To the reader: each result here is what a machine-learned model estimates the named functional would give, not a calculation or measurement. Some random noise has been added.

Evaluating the pair binding energy (neutral charge states, negative if unbound) for interstitial F and Mn at a site normally held by Si in adjacent positions in the SiGe lattice with ML-predicted HSE06 gives 1.2 eV.
If ML-predicted r2SCAN is used for the Cl_i defect at the plane of contact between Ti and SiGe(110) (remark: an idealized interface), the resulting segregation energy (final minus initial energy as the dopant leaves the semiconductor interior for the best interface site) is about -3.7 eV.
Result for Ga on a host lattice site at the interface of Si(111) with an overlayer of PdGe (remark: an idealized interface), ML-predicted r2SCAN level, interface segregation energy: -0.8 eV.
The neutral binding energy (referenced to the two isolated neutral defects, positive if pairing is favoured) that ML-predicted HSE06 assigns to substitutional Li on the Mo site next to Co at a site normally held by Mo in bulk 2H-MoS2 is about 1.14 eV.
For monolayer WS2 containing Se on the S sublattice and an adsorbed S atom as nearest neighbours, we find the ML-predicted HSE06 pair binding energy (energy of the isolated neutral defects minus that of the neutral pair) to be about 0.9 eV.
